Output of a DFT surrogate for known or invented materials (not first-principles results)

1L h-BN supported on HfSiS | ML-r²SCAN+rVV10 | unrelaxed separation energy per unit area 0.28 J/m²
TiVSi2 (space group P63/mmc) | ML-DFT (r2SCAN) | G-modulus 99 GPa
amorphous B56Al39Si5 oxynitride with 50% N | ML-r²SCAN+rVV10 (remark: a learned potential made the glass) | Young's modulus of elasticity 130 GPa
Cs₂Ni(NO₃)₄ (space group P1̄) | ML-r²SCAN+U | G-modulus 8.0 GPa
CuPd(110) in contact with corundum-type In₂O₃(011̄2) | ML-r²SCAN+rVV10 with HSE06 band edges | n-type Schottky barrier 0.20 eV
Cr₄GaB₄ (space group P4̄m2) | ML-DFT (r2SCAN) | bulk resistivity at room temperature 39.7 uOhm cm
Zr2Au (space group I4/mmm), (001) surface | ML-DFT (r2SCAN) | H adsorption energy (r2SCAN) -0.76 eV
K₂PdPt₃S₆ (space group R3̄m), neutral vacancy on the sulfur sublattice, S-rich conditions | ML-DFT (r2SCAN) | ΔEf 2.51 eV
InₓGa₁₋ₓAs (x = 0.3125)/AlₓGa₁₋ₓAs (x = 0.6875) heterojunction, pseudomorphic on AlAs₀.₅₆₂₅Sb₀.₄₃₇₅(001) | ML-HSE06 + SOC (remark: this method failed a lab check) | conduction band lineup (second layer measured from the first layer) 0.69 eV
Mo₂N (space group Pmm2), (001) face | ML-DFT (PBEsol) | surface energy per unit area 2.62 J/m²
AgAsN2 (space group I-42d) | ML-hybrid DFT (HSE06) | G-modulus 57 GPa
Cu4Bi4Te3Se3S2 (space group P-1), neutral Cu vacancy, Cu-rich | ML-DFT (r2SCAN) | ΔEf 0.16 eV
KDyS₂ (space group R3̄m), silicon on the dysprosium site | ML-hybrid DFT (HSE06) (remark: further charges may be stable; 4f levels left out) | (+/0) CTL above the VBM 2.23 eV
AuSb₂H₄F₁₆ (space group P1̄) | ML-r²SCAN+rVV10 | G-modulus 8.5 GPa
a-Ti₂B₂O₇/Ge insulator-semiconductor interface | ML-r²SCAN with hybrid band edges (remark: a learned potential made the glass; this method failed a lab check) | electron tunneling barrier 1.72 eV
PtRuAs₈F₂₄ (space group Cmm2) | ML-HSE06+D3 | predicted bandgap energy 2.62 eV
Cr(110) in contact with NbC(001) | ML-r²SCAN+rVV10 (remark: this method failed a lab check) | ideal work of separation 3.19 J/m²
Bi(0001) in contact with Y₂Si₂O₇(111) | ML-r²SCAN+rVV10 with HSE06 band edges | n-type Schottky barrier 3.00 eV
ScEr₃Br₆ (space group P2/m) | ML-hybrid DFT (HSE06) (remark: 4f levels left out) | predicted bandgap energy 0.86 eV
C₇H₄BClF₃KO (space group P2₁/c), (111̄) face | ML-r²SCAN+rVV10 | valence band maximum below the vacuum level 5.87 eV
ordered Zn₀.₇₅Mg₀.₂₅Te (space group P4̄3m), tellurium self-interstitial, in the growth environment that most promotes this defect | ML-r²SCAN+rVV10 with HSE06 band edges (remark: further charges may be stable) | defect formation energy at mid-gap 2.25 eV
jeremejevite Al₆(BO₃)₅F₃ | ML-DFT (r2SCAN) | ΔHf -3.11 eV per atom
Rb₆Si₂O₇ (space group P2₁/c) | ML-DFT (r2SCAN) | G-modulus 17.6 GPa
FeZr₃F₁₅ (space group R3̄c), calculated at 300 K | ML-r²SCAN+U | kL (no isotope scattering) 3.3 W m-1 K-1